Estimated by a model fitted to DFT

MgCu2-type ZrW₂(111) grown on cubic TiIr₃(111) by surrogate r2SCAN+rVV10 → interface separation energy 6 J/m2
Fm-3m Al(111) on R-3 La4Ti3O12(0001) by surrogate r2SCAN+rVV10 (remark: this method failed a lab check: work of separation) → interface separation energy 1.1 J/m2
La₂O₃(0001) (A-type sesquioxide type)/Mg(0001) interface by surrogate r2SCAN+rVV10 (remark: this method failed a lab check: a work of adhesion's change between two substrates) → work of interfacial separation per unit area 0.6 J/m2
Cmmm Ta5B6(111) on P4/mmm TiAlN2(001) [rock salt (100)] by surrogate r2SCAN+rVV10 → interface separation energy 2.5 J/m2
matlockite-type BaHCl(001) grown on orthorhombic KCuO₂(010) by surrogate r2SCAN+rVV10 → interface separation energy 0.2 J/m2
CsCl-type TiTc(111) grown on cubic Co₂MnSi(110) by surrogate r2SCAN+rVV10 → interface separation energy 4.2 J/m2
tetragonal CrO₂(110) grown on cubic MgRh₂O₄(110) by surrogate r2SCAN+rVV10 (remark: this method failed a lab check: work of separation) → interface separation energy 2.5 J/m2
cubic Co₂MnSi(110) grown on orthorhombic InS(101) by surrogate r2SCAN+rVV10 (remark: this method failed a lab check: work of separation) → interface separation energy 1.6 J/m2
hexagonal Hf₅Si₃(0001) grown on hexagonal CaIn₂P₂(0001) by surrogate r2SCAN+rVV10 (remark: this method failed a lab check: work of separation) → interface separation energy 2.6 J/m2
R-3m PtCoO2(0001) on Pnma PtSi(100) by surrogate r2SCAN+rVV10 → interface separation energy 5 J/m2
rhombohedral perovskite LaCuO₃(01-12) grown on tetragonal HfH₂(101) by surrogate r2SCAN+rVV10 → interface separation energy 5.7 J/m2
tetragonal TiAl(001) grown on tetragonal AgAlSe₂(110) by surrogate r2SCAN+rVV10 (remark: this method failed a lab check: work of separation) → interface separation energy 2.8 J/m2